Estimates, from a fitted model

# ML-estimated volume per atom [Å³]; ML-estimated melting point [K]; ML-estimated incompressibility [GPa]
CuO8Ta4Zn (space group No. 227): 11.71, 1913, 200
Y2MgMnO6: 10.95, 2105, 170
GaHLaN2O9Rb: 13.16, 875, 45
PrAl3B4O12: 9.19, 1555, 180
Pb2Nd3H7C6O6: 12.41, 913, 45
ErNi4P2: 12.87, 1682, 170
Co0.2Cu0.8NiP2O7: 10.79, 1313, 90
Co18Cr3BS16: 13.84, 1364, 120
TlY2: 27.8, 1661, 59
Ga2O2.92S0.08: 10.67, 1875, 180
CoGdO3: 10.54, 2041, 180
K5NS4Te (space group No. 36): 29.9, 768, 18
Li10.4La2.6Ga21Cu6: 16.20, 1056, 71
Bi3KO6Zn: 16.88, 1120, 48
BeF5Rb3: 18.05, 925, 28
Mn3P3CaO12: 12.11, 1406, 110
CeO6RuSr2 (space group No. 14): 13.97, 2056, 130
H18I2K4MnNa2O20: 11.21, 619, 25
CuHf2Sn4: 20.9, 1317, 100
F3NbTe: 18.95, 916, 28
HLuO12P4 (space group No. 14): 12.65, 1038, 48
Br2O3SeZn2: 20.7, 819, 25
KCr0.03Pr0.97Te2: 37.0, 1502, 28
K3TaHOF7: 15.39, 782, 27